Neural-network predictions for known or invented materials (not first-principles results).

- ordered LaGa0.5Al0.5O3 [R-3], Zr_La defect: an ML model of the study of a defect (r2SCAN, against HSE06's band edges, with one trapped carrier's self-interaction removed) (remark: further charges may be stable) mid-gap defect formation energy in the most favourable chemical-potential limit 1.52 eV
- FeGa2Se2S2 [C2], Cl_S defect: an ML model of the study of a defect (r2SCAN+rVV10, against HSE06's band edges) (remark: further charges may be stable) mid-gap defect formation energy in the most favourable chemical-potential limit 1.17 eV
- MgTe2O6 [Cmcm], N_Te defect: an ML model of the study of a defect (r2SCAN, against HSE06's band edges, with one trapped carrier's self-interaction removed) (remark: further charges may be stable) mid-gap defect formation energy in the most favourable chemical-potential limit 4.27 eV
- GeS2 [I-42d], S on Ge's site, in the growth that favours it most: ML-r2SCAN+rVV10 with HSE06 band edges (remark: further charges may be stable) formation energy (E_F = E_g/2) 2.35 eV